Calculated results with some random noise added

* monoclinic hafnium oxide (P2_1/c, monoclinic), defect pair of a substitutional Sr impurity at the Hf site and a substitutional Ca impurity at the Hf site: approximate HSE06 (remark: the host may rearrange around Ca_Hf–Sr_Hf(-2)) trap level Et − Ev (2-/4-) 1.85 eV